Estimated by a model fitted to DFT

surrogate HSE06 hybrid DFT run on cubic Sc₂O₃ in Ia3̄, Geᵢ migration, bixbyite, charge state +2 finished: migration barrier = 1.58 eV
estimated r2SCAN meta-GGA run on monoclinic ZrO₂ in P2₁/c, Ni–vacancy pair moving on the Zr sublattice, monoclinic, charge state +2 finished: migration barrier = 2.84 eV
ML-HSE06 hybrid DFT run on monoclinic Al₂O₃ in C2/m, Cd–vacancy pair moving on the Al sublattice, θ-phase, charge state -4 finished: migration barrier = 2.36 eV
ML-predicted HSE06 hybrid DFT run on tetragonal SnO₂ in P4₂/mnm, Brᵢ migration, rutile, charge state -1 finished: migration barrier = 0.36 eV
surrogate r2SCAN meta-GGA run on cubic Al₅Y₃O₁₂ in Ia3̄d, Snᵢ migration, garnet, charge state +4 finished: migration barrier = 1.67 eV